Estimates from a network trained on simulations for known or invented materials

Fe-Ir-Pd-Rh compound Fe<sub>2</sub>Ir<sub>2</sub>Pd<sub>3</sub>Rh<sub>2</sub> (space group P2<sub>1</sub>/m), (001) facet | ML-RPBE | *OH adsorption energy ΔE from RPBE 0.7 eV
Ca-Mg-Ga compound CaMgGa (space group Pnma), (001) facet | ML-RPBE | *CO adsorption energy ΔE from RPBE -0.8 eV
Sc-Au-Zn compound Sc<sub>5</sub>Au<sub>4</sub>Zn (space group P4/mmm), (104) facet | an ML model of the study of adsorption in HSE06 (starting from r²SCAN+rVV10's structures) | energy of adsorption of CO from the Heyd–Scuseria–Ernzerhof (HSE06) functional -1.6 eV
Ni3CuGe4 (space group Pm), (10-1) surface | an ML model of the study of adsorption in HSE06+D4 (starting from r²SCAN+rVV10's structures) | ΔE<sub>ads</sub>(CO) at the HSE06-D4 level -1.3 eV
Rb2TiW3O12 (space group P212121), (301) surface | an ML model of the study of adsorption in HSE06 (starting from r²SCAN's structures) | energy of adsorption of OH from the Heyd–Scuseria–Ernzerhof (HSE06) functional 1.4 eV
CuZn4AlS6 (space group P21), (100) surface | an ML model of the study of adsorption in HSE06 (starting from r²SCAN+rVV10's structures) | oxygen adsorption energy calculated with the HSE06 hybrid functional 2.1 eV
hafnium iridium silicide HfIrSi (space group Pnma), (011) facet | ML-RPBE | *CO adsorption energy ΔE from RPBE -1.8 eV
Sr-Ag-In compound Sr<sub>4</sub>AgIn<sub>3</sub> (space group P4/mmm), (312) facet | ML-DFT (r2SCAN) | r²SCAN adsorption energy of H -0.5 eV
ordered Mg<sub>0.5</sub>Zn<sub>0.5</sub>Zr<sub>3</sub> (space group P4/mmm), (100) facet | an ML model of the study of adsorption in HSE06+D4 (starting from r²SCAN's structures) | ΔE<sub>ads</sub>(CO) at the HSE06-D4 level -3.8 eV
rock-salt nickelous oxide, (110) facet | ML-RPBE | H adsorption energy (RPBE) -0.2 eV
Pt-La compound Pt<sub>3</sub>La (space group I-4), (110) facet | an ML model of the study of adsorption in HSE06 (starting from r²SCAN+rVV10's structures) | sulfur adsorption energy calculated with the HSE06 hybrid functional -1.9 eV
Pt3O4 (space group R-3m), (10-11) surface | ML-RPBE | *OOH adsorption energy ΔE from RPBE 3.8 eV
cobalt monogermanide (CoGe) (space group P6<sub>3</sub>/mmc), (10-11) facet | an ML model of the study of adsorption in HSE06 (starting from r²SCAN+rVV10's structures) | energy of adsorption of CO from the Heyd–Scuseria–Ernzerhof (HSE06) functional -1.9 eV
manganese hafnium molybdenum nitride MnHf<sub>2</sub>MoN<sub>2</sub> (space group Pmma), (102) facet | an ML model of the study of adsorption in HSE06 (starting from r²SCAN+rVV10's structures) | sulfur adsorption energy calculated with the HSE06 hybrid functional -3.1 eV
Ru-Ir-Ga-Sn compound RuIr<sub>2</sub>Ga<sub>4</sub>Sn (space group P-4n2), (110) facet | ML-RPBE | H adsorption energy (RPBE) -0.4 eV
cobalt zinc germanide Co<sub>7</sub>Zn<sub>6</sub>Ge<sub>2</sub> (space group Fd-3m), (110) facet | ML-DFT (r2SCAN) | r²SCAN adsorption energy of O -0.6 eV